a-Fe$_{50}$P$_{24}$B$_{26}$ / ML-r2SCAN meta-GGA (remark: a learned potential made the glass; the modulus is about 15% above a fully relaxed glass's) / elastic modulus (E): 178 GPa